Machine-learning estimates for materials that may not exist

When Y8MgMnSe14 (space group Cm) is calculated with ML-HSE06 with spin-orbit coupling where it matters, averaged at 300 K, over all directions, the mean hole mass in HSE06 is 1.61 mₑ. We ran an ML model of a learned potential on amorphous Sb35Si28Te25S12 and found that its density is 4.68 g/cm³. When a neutral vacant Al site (Va_{Al}) in AlHfTe (space group P4/nmm, tetragonal) (Al-rich) is calculated with ML-r2SCAN, the defect formation energy is 1.64 eV. We ran ML-r2SCAN+rVV10 on amorphous Cu79Nb12Hf9 oxide (remark: a learned potential made the glass) and found that its density is 6.11 g/cm³. When Mg2Rh5SiTi2 (space group P4/mbm, tetragonal) is calculated with ML-r2SCAN, the plasma frequency is 3.04 eV. We ran ML-r2SCAN+rVV10 on SrO(100) covered by PdCu3(100) (remark: this method failed a lab check) and found that its work of separation is 1.07 J/m². When RbY2AgO4 (space group Cm, monoclinic) is calculated with ML-r2SCAN, the shear modulus is 37.4 GPa. We ran ML-r2SCAN with HSE06's shift on amorphous 41.4Ta2O5–31La2O3–17.2HfO2–10.3SnO2 (mol%) (remark: a learned potential made the glass; this method failed a lab check) and found that its predicted Tauc gap is 4.95 eV.